Properties predicted by machine learning for materials that may not exist

Ga2MoZn [I4/mmm] by ML-DFT-r2SCAN -> absorption cross section per particle volume (C_abs/V) for a small sphere immersed in water, 700 to 1350 nm 1.84 μm²/μm³
Hf9Ru5Sr6Zn7 [Cmc21] by ML-DFT-r2SCAN -> absorption cross section per particle volume (C_abs/V) for a small sphere immersed in water, 700 to 1350 nm 5.79 μm²/μm³
Ag3Ir4P4 [Immm] by ML-DFT-r2SCAN -> absorption cross section per particle volume (C_abs/V) for a small sphere immersed in water, 700 to 1350 nm 5.28 μm²/μm³
AsLiSbTi [P-6m2] by ML-DFT-r2SCAN -> absorption cross section per particle volume (C_abs/V) for a small sphere immersed in water, 700 to 1350 nm 5.67 μm²/μm³
Fe4GeRu5 [P4/mmm] by ML-DFT-r2SCAN -> absorption cross section per particle volume (C_abs/V) for a small sphere immersed in water, 700 to 1350 nm 3.67 μm²/μm³
ReScSi [P-62m] by ML-DFT-r2SCAN -> absorption cross section per particle volume (C_abs/V) for a small sphere immersed in water, 700 to 1350 nm 3.63 μm²/μm³
Rh2Zn3 [Immm] by ML-DFT-r2SCAN -> absorption cross section per particle volume (C_abs/V) for a small sphere immersed in water, 700 to 1350 nm 5.49 μm²/μm³
Ca2Cu3Fe4Ir [P-4m2] by ML-DFT-r2SCAN -> absorption cross section per particle volume (C_abs/V) for a small sphere immersed in water, 700 to 1350 nm 5.13 μm²/μm³
AlEu2PSb [P21/m] by ML-r²SCAN+rVV10 -> absorption cross section per particle volume (C_abs/V) for a small sphere immersed in water, 700 to 1350 nm 4.83 μm²/μm³
Os2ZrPt9 [P4/mmm] by ML-DFT-r2SCAN -> absorption cross section per particle volume (C_abs/V) for a small sphere immersed in water, 700 to 1350 nm 3.16 μm²/μm³
In3RhRu2Zr3 [P-62m] by ML-DFT-r2SCAN -> absorption cross section per particle volume (C_abs/V) for a small sphere immersed in water, 700 to 1350 nm 6.04 μm²/μm³
In3IrLa3Ni2 [P-62m] by ML-DFT-r2SCAN -> absorption cross section per particle volume (C_abs/V) for a small sphere immersed in water, 700 to 1350 nm 6.17 μm²/μm³